Surrogate-model predictions

When rhombohedral KLaTe2(11-20) with an orthorhombic Bi2TeO5(100) overlayer is calculated with estimated r2SCAN+rVV10, the ideal work of separation (W_sep) is 0.6 J/m^2.
We ran estimated r2SCAN+rVV10 on hafnium oxide (001) (Pbca) with an orthorhombic nickel monosilicide (001) overlayer (remark: this method failed a lab check: work of separation) and found that its ideal work of separation (W_sep) is 1.9 J/m^2.